Estimates for ideal, clean interfaces

According to ML-r2SCAN+rVV10, a Ti8C5(01-15)/Ti2O(10-10) stack has a W_sep of 4.04 J/m².

At the ML-r2SCAN+rVV10 level, a LaRh(001)/Bi2Al4O9(010) stack (remark: this method failed a lab check: work of separation) shows a W_sep of 1.3 J/m².

At the ML-r2SCAN+rVV10 level, Pm-3m FeNi3(111) on Fm-3m PbS(110) (remark: this method failed a lab check: work of separation) shows a W_sep of 1.66 J/m².

At the ML-r2SCAN+rVV10 level, a MoC(10-10)/NaBr(110) stack (remark: this method failed a lab check: work of separation) shows a W_sep of 0.45 J/m².

According to ML-r2SCAN+rVV10, a Cu6Sn5(001)/NaAlF4(010) stack (remark: this method failed a lab check: work of separation) has a W_sep of 0.35 J/m².

According to ML-r2SCAN+rVV10, a FePt(101)/CaTi2O4(021) stack has a W_sep of 3.36 J/m².

According to ML-r2SCAN+rVV10, the GaN(10−10)–Y(0001) interface (remark: this method failed its lab check) has a W_sep of 2.92 J/m².

At the ML-r2SCAN+rVV10 level, a Na3AgO2(001)/HfSe3(001) stack shows a W_sep of 0.49 J/m².

According to ML-r2SCAN+rVV10, P63/mcm Hf5Si3(0001) on I4/m Ti4O5(101) has a W_sep of 3.5 J/m².

At the ML-r2SCAN+rVV10 level, I4/mcm TiSb2(112) on P-3m1 Ta2C(0001) shows a W_sep of 3.64 J/m².

At the ML-r2SCAN+rVV10 level, an Ag3Sn(100)/Ba3Nb2O8(0001) stack (remark: this method failed a lab check: work of separation) shows a W_sep of 0.49 J/m².

At the ML-r2SCAN+rVV10 level, I41/amd TiO2(112) on F-43m BN(110) shows a W_sep of 0.75 J/m².

At the ML-r2SCAN+rVV10 level, a ZnSnF6(01-12)/MoSe2(0001) stack shows a W_sep of 0.22 J/m².

According to ML-r2SCAN+rVV10, a cubic La(111)/Ir(111) stack has a W_sep of 4.48 J/m².

According to ML-r2SCAN+rVV10, the Ta2C(01−12)–Ca(001) interface (remark: this method has passed no lab check, and failed one on pairs that react) has a W_sep of 2.14 J/m².

At the ML-r2SCAN+rVV10 level, an InGaN2(100) [wurtzite (11-20)]/NaCl(110) stack shows a W_sep of 0.7 J/m².